ML-r2SCAN gives the (110) monoclinic GaScO3 surface in Cc, #9 a surface energy of 1.16 J/m2.
ML-r2SCAN+U predicts that tetragonal Sr3SiMoO7 in I4mm, #107 (remark: without LO-TO splitting) has a highest zone-center phonon of 888 cm-1.
ML-r2SCAN predicts that Co3Y deposited on HfO2 (remark: a learned potential made the glass; this method failed a lab check) has an effective work function of 3.48 eV.
ML-r2SCAN predicts that hexagonal Sn2MnTa6 in P-62m, #189 has an estimated band gap of 0.00 eV.
ML-r2SCAN gives hexagonal Co3V2P in P63/mmc, #194 a plasma frequency of 2.33 eV.
ML-r2SCAN gives the (001) monoclinic Zr8Mg8CN7 surface in C2, #5 a surface energy of 0.82 J/m2.
ML-r2SCAN+rVV10 gives trigonal Ta2CMgS in P3m1, #156 a shear modulus of 84 GPa.
ML-r2SCAN with HSE06 band edges gives the ScPd/InGaP2(001) metal-semiconductor junction (remark: this method failed a lab check) an electron barrier of 0.57 eV.
ML-r2SCAN predicts that orthorhombic SnHf3O in Cmcm, #63 has a resistivity at 300 K of 54 μΩ cm.
ML-r2SCAN gives Hf3Pd deposited on SiO2 (remark: a learned potential made the glass) a unrelaxed work of separation of 2.84 J/m².
ML-r2SCAN+rVV10 predicts that triclinic Zn(AsF6)2 (zinc hexafluoroarsenate) in P-1, #2 has an electron effective mass of 0.75 m_e.
ML-r2SCAN+rVV10 gives monoclinic In2Nb3Na3GeSe10 in Cc, #9 an electron effective mass of 1.29 m_e.
ML-r2SCAN+rVV10 gives P22H40N2O4 in P-1 an electron effective mass of 3.1 m_e.
ML-r2SCAN+rVV10 with HSE06 band edges gives the hexagonal La10Si8O3(10-10)/cubic Ar(100) contact (remark: this method failed a lab check) an electron barrier of 1.98 eV.
ML-r2SCAN+rVV10 gives Cu2MnSnTeSe3 in P-1 a hole mass of 0.86 m_e.
ML-r2SCAN on a learned potential's paths gives interstitial Co (Co_i) diffusion in monoclinic Co3As2O8 in C2/c, #15 (ion charge: 2, path: the easiest) a migration barrier of 0.98 eV.
ML-HSE06 predicts that Y on S's site in CaYAgS3 in C2/m (remark: further charges may be stable) has a transition level above valence band (0/-1) of 1.46 eV.
ML-r2SCAN+rVV10 predicts that a film of hexagonal Ti2AlC(0001) on hexagonal WSe2(0001) (remark: this method failed a lab check) has a work of separation of 1.79 J/m².
ML-r2SCAN gives a-Co-Ni-Hf (22 at.% Ni and 10 at.% Hf, balance Co) (remark: a learned potential made the glass) a formation energy of 0.00 eV/atom.
ML-r2SCAN+rVV10 gives P42/nmc HfO2(001) on Pnma SnS(100) (remark: this method failed a lab check) a work of separation of 0.37 J/m².
ML-PBEsol+U gives tetragonal CoSiTe in P41, #76 a static dielectric constant of 36.1.
ML-DD-RSH-CAM gives an O monovacancy (V_O) in tetragonal AgAlO2 (silver aluminate) in I-42d, #122 (remark: further charges may be stable) a transition level above valence band (0/-1) of 3.66 eV.
ML-r2SCAN, quasi-harmonic to first order gives Pb3ZrO5 in P21 a mean linear thermal expansion at 300 K by r2SCAN of 8.9 10⁻⁶/K.
ML-r2SCAN predicts that rhombohedral WPdBeO6 in R3m, #160 has a static dielectric constant of 21.7.